Properties predicted by machine learning for materials that may not exist (not first-principles results)

Calculations on orthorhombic Al$_9$Ca$_3$Zn$_2$ [Immm, No. 71] with ML-r²SCAN yield a v$_l$ of 6.3 km/s.
Calculations on monoclinic Ga$_4$Sm$_5$Zn [Cc, No. 9] with ML-r²SCAN yield a N(E$_F$) of 0.63 per eV per atom.
With ML-r²SCAN, we obtain for triclinic Br$_5$Na$_3$Zn [P1, No. 1] an E$_g$ (r2SCAN, no SOC) of 4.2 eV.
With ML-r²SCAN, we obtain for tetragonal AlPt$_2$Zr [P4/mmm, No. 123] a real part of the dielectric function at 633 nm of -4.
With ML-r²SCAN, we obtain for TiNbWIr [F-43m] an interband contribution to ε$_2$ at 3 eV of 23.
Calculations on monoclinic Ag$_2$AuBa$_5$ [C2/c, No. 15] with ML-r²SCAN yield an elastic stiffness constant C$_{13}$ of 12 GPa.
With ML-r2SCAN+rVV10, we obtain for NaPdPSe4 [#136] (temperature: 300 K) an upper cut-off frequency enclosing 50% of the integrated spectral thermal conductivity κ(ω) of 35 cm⁻¹.
With ML-r2SCAN+rVV10, we obtain for trigonal NbPdS$_5$ [P$\bar{3}$m1, No. 164] a mean sound velocity v$_m$ of 2.5 km/s.